Crystal; Space group; System; Method; Remark; Result
Ge(TeO3)2; P21/c; N on O's site, in the growth that favours it most; ML-r2SCAN with HSE06 band edges; further charges may be stable; defect formation energy with E_F halfway between the VBM and CBM 3.45 eV
Al2Ru; Pnnm; ruthenium monovacancy (V_Ru), in the growth that favours it most; ML-r2SCAN with HSE06 band edges; further charges may be stable; defect formation energy with E_F halfway between the VBM and CBM 1.86 eV
Ca2ZnGe2O7; P-421m; F on O's site, in the growth that favours it most; ML-r2SCAN with HSE06 band edges; further charges may be stable; defect formation energy with E_F halfway between the VBM and CBM 0.43 eV
CuRhO2; R-3m; interstitial H, in the growth that favours it most; ML-r2SCAN with HSE06 band edges; further charges may be stable; defect formation energy with E_F halfway between the VBM and CBM 1.55 eV
NaBeN; P21/c; interstitial Na, in the growth that favours it most; ML-r2SCAN with HSE06 band edges; further charges may be stable; defect formation energy with E_F halfway between the VBM and CBM 0.82 eV
Sc2Mo3O12; Pbcn; Cl on O's site, in the growth that favours it most; ML-r2SCAN with HSE06 band edges; further charges may be stable; defect formation energy with E_F halfway between the VBM and CBM 0.33 eV
trirutile magnesium ditantalate; -; holmium on the magnesium site (Ho_Mg), in the growth that favours it most; ML-r2SCAN with HSE06 band edges; further charges may be stable; defect formation energy with E_F halfway between the VBM and CBM -0.48 eV
In2Ba4Te2Se5; P4/mbm; yttrium on the barium site (Y_Ba), in the growth that favours it most; ML-r2SCAN+rVV10 with HSE06 band edges; further charges may be stable; defect formation energy with E_F halfway between the VBM and CBM 0.85 eV
WSrBa2O6; C2/m; sulfur on the oxygen site (S_O), in the growth that favours it most; ML-r2SCAN with HSE06 band edges; further charges may be stable; defect formation energy with E_F halfway between the VBM and CBM 1.32 eV
strontium dialuminate (SrAl4O7); C2/c; nitrogen on the oxygen site (N_O), in the growth that favours it most; ML-r2SCAN with HSE06 band edges; further charges may be stable; defect formation energy with E_F halfway between the VBM and CBM 1.80 eV
Sc2Ba3P4; Pnna; carbon on the phosphorus site (C_P), in the growth that favours it most; ML-r2SCAN with HSE06 band edges; further charges may be stable; defect formation energy with E_F halfway between the VBM and CBM 2.25 eV
TiMg3BaN4; Cm; niobium on the titanium site (Nb_Ti), in the growth that favours it most; ML-r2SCAN with HSE06 band edges; further charges may be stable; defect formation energy with E_F halfway between the VBM and CBM 0.17 eV
dibarium ferrite (Ba2Fe2O5); P1; native oxygen interstitial (O_i), in the growth that favours it most; ML-r2SCAN with HSE06 band edges; further charges may be stable; defect formation energy with E_F halfway between the VBM and CBM 0.56 eV
Sr4Ba3O7; Immm; scandium on the barium site (Sc_Ba), in the growth that favours it most; ML-r2SCAN with HSE06 band edges; further charges may be stable; defect formation energy with E_F halfway between the VBM and CBM -0.42 eV
HgZn4Te4S; Imm2; Hg vacancy, in the growth that favours it most; ML-r2SCAN+rVV10 with HSE06 band edges; further charges may be stable; defect formation energy with E_F halfway between the VBM and CBM 0.61 eV
Pb3B2O6; P-1; native oxygen interstitial (O_i); an ML model of the study of a defect (r2SCAN, against HSE06's band edges); further charges may be stable; formation energy of the defect with the Fermi level at mid-gap, under growth conditions that favour it 0.99 eV
Mg2Nb2O7; C2/m; Zr on Nb's site, in the growth that favours it most; ML-r2SCAN with HSE06 band edges; further charges may be stable; defect formation energy with E_F halfway between the VBM and CBM 0.59 eV
SrRb2P4O12; P21/m; native strontium interstitial (Sr_i), in the growth that favours it most; ML-r2SCAN with HSE06 band edges; further charges may be stable; defect formation energy with E_F halfway between the VBM and CBM 2.81 eV
V3LaO9; P21/m; carbon on the oxygen site (C_O); an ML model of the study of a defect (r2SCAN, against HSE06's band edges); further charges may be stable; formation energy of the defect with the Fermi level at mid-gap, under growth conditions that favour it 5.02 eV
gallia (Ga2O3); R-3c; iron on the gallium site (Fe_Ga), in the growth that favours it most; ML-r2SCAN with HSE06 band edges; further charges may be stable; defect formation energy with E_F halfway between the VBM and CBM 0.35 eV
LaLiSe2; P-3m1; native lanthanum interstitial (La_i), in the growth that favours it most; ML-r2SCAN with HSE06 band edges; further charges may be stable; defect formation energy with E_F halfway between the VBM and CBM 0.29 eV
LiGa2ZrSb3O13; P21; interstitial H; an ML model of the study of a defect (r2SCAN, against HSE06's band edges); further charges may be stable; formation energy of the defect with the Fermi level at mid-gap, under growth conditions that favour it -0.49 eV
Mg5SeS4; I4/mmm; manganese on the magnesium site (Mn_Mg), in the growth that favours it most; ML-r2SCAN with HSE06 band edges; further charges may be stable; defect formation energy with E_F halfway between the VBM and CBM -0.08 eV
MnY2S4; Cmc21; native manganese interstitial (Mn_i), in the growth that favours it most; ML-r2SCAN+rVV10 with HSE06 band edges; further charges may be stable; defect formation energy with E_F halfway between the VBM and CBM 0.36 eV
Bi3Sc3Ca2O11; P-1; native calcium interstitial (Ca_i), in the growth that favours it most; ML-r2SCAN with HSE06 band edges; further charges may be stable; defect formation energy with E_F halfway between the VBM and CBM 2.93 eV
BiPO4; P21/m; F on O's site, in the growth that favours it most; ML-r2SCAN with HSE06 band edges; further charges may be stable; defect formation energy with E_F halfway between the VBM and CBM 0.18 eV
Ag3RbS2; C2/m; titanium on the silver site (Ti_Ag), in the growth that favours it most; ML-r2SCAN with HSE06 band edges; further charges may be stable; defect formation energy with E_F halfway between the VBM and CBM 1.90 eV
Ca3UO6; P21/c; N on O's site; an ML model of the study of a defect (r2SCAN, against HSE06's band edges); further charges may be stable; formation energy of the defect with the Fermi level at mid-gap, under growth conditions that favour it 3.33 eV
magnesium orthovanadate (Mg3V2O8); Cmce; lithium on the magnesium site (Li_Mg); an ML model of the study of a defect (r2SCAN, against HSE06's band edges); further charges may be stable; formation energy of the defect with the Fermi level at mid-gap, under growth conditions that favour it 0.71 eV
Li8N2Se; I41md; O on N's site, in the growth that favours it most; ML-r2SCAN with HSE06 band edges; further charges may be stable; defect formation energy with E_F halfway between the VBM and CBM 0.26 eV
DyPS4; I41/acd; F on S's site, in the growth that favours it most; ML-r2SCAN with HSE06 band edges; further charges may be stable; defect formation energy with E_F halfway between the VBM and CBM 1.37 eV
Ag2HgSnS4; I-42m; Ag vacancy, in the growth that favours it most; ML-r2SCAN with HSE06 band edges; further charges may be stable; defect formation energy with E_F halfway between the VBM and CBM 0.58 eV